Estimated by a model fitted to DFT

ML-predicted HSE06 run on α-Al2O3, Ti_Al substitutional defect immediately neighbouring the Cd-on-Al substitution finished: binding energy (positive if they attract) (Fermi level at mid-gap) = 0.67 eV
estimated HSE06 run on SiC [P63mc], Ta migration by the vacancy mechanism, 4H, on Si's site, paired with a vacancy of Si, charge +2 finished: migration barrier = 5.72 eV
ML-estimated HSE06 run on monoclinic HfO2, complex of substitutional Ta on the Hf sublattice and a Cu_i interstitial finished: energy gain upon Ta_Hf(+1) + Cu_i(+2) → Ta_Hf–Cu_i(+3) = -0.36 eV
estimated HSE06 run on monoclinic Ga2O3, Ag_Ga-Ga_i complex finished: binding energy (positive if they attract) (Ag_Ga(-1) + Ga_i(+3) → Ag_Ga–Ga_i(+2)) = 2.28 eV
estimated HSE06 run on monoclinic ZrO2 [P21/c], substitutional Y on the Zr sublattice beside Cd in place of one Zr atom finished: binding energy of the +1 complex = 0.82 eV